Estimated by a model fitted to DFT

Formula  Theory  Remark  Ideal work of separation (W_sep) [J/m^2]
stannite-type Cu2CdSnTe4(001) covered by cubic CoSi2(110)  ML-r2SCAN+rVV10  this method failed a lab check: work of separation  1.2
NaCl-type TbN(100) covered by face-centered cubic Pd(100)  ML-r2SCAN+rVV10  this method failed a lab check: work of separation  2.5
tetragonal KAgO(110) covered by trigonal HfS2(0001)  ML-r2SCAN+rVV10  -  0.4
P63/mmc Nb2GaC(0001) on Cmcm ScGe(111)  ML-r2SCAN+rVV10  -  3.6